K$_8$Al$_2$O$_7$ [P$\bar{1}$] by ML-r²SCAN -> shear modulus 18 GPa
a-HfO$_2$ with a TiTl metal gate by ML-r²SCAN (remark: a learned potential made the glass; this method failed a lab check) -> effective work function 3.7 eV
Ta$_4$Pt$_2$C$_3$ [P$\bar{3}$m1], (0001) surface plane by ML-r²SCAN -> surface energy 1.2 J/m2
NaInO$_2$ (sodium indate) [R$\bar{3}$m], indium self-interstitial (In$_{\mathrm{i}}$) by ML-r2SCAN with HSE06 band edges (remark: further charges may be stable) -> transition level above valence band (+1/0) 3.6 eV
β-Al$_{0.75}$In$_{0.25}$GaO$_3$–β-Al$_{0.5}$Ga$_{1.5}$O$_3$ heterointerface, pseudomorphic on β-In$_{0.25}$Ga$_{1.75}$O$_3$(001) by an ML model of a dielectric-dependent hybrid + spin-orbit coupling (remark: this method failed a lab check) -> hole barrier from the first layer into the second -0.1 eV
Rb$_2$La$_8$U$_2$TiP$_4$S$_9$ [P4mm] by ML-r2SCAN+rVV10 -> formation energy -2.0 eV/atom
LaIrPd [Imma] by ML-r²SCAN -> estimated band gap 0.0 eV
Ge16H16BClFeO3 [P-1] by ML-HSE06 -> estimated band gap 2.1 eV
K$_3$BeH$_5$ [I4/mcm] by ML-r²SCAN -> mean electron effective mass 1.0 m_e
largely disordered BaW on amorphous HfO2 by ML-r²SCAN (remark: a learned potential made the glass) -> unrelaxed work of separation 2.7 J/m²
Zr$_3$Sc$_5$Al [I$\bar{4}$3d], (110) surface plane by ML-RPBE -> adsorption energy of O by RPBE -3.4 eV
amorphous niobium hafnium silicon oxide (Nb$_{0.63}$Hf$_{0.28}$Si$_{0.09}$O$_{2.315}$) by ML-r2SCAN+rVV10 (remark: a learned potential made the glass) -> formation energy -3.1 eV/atom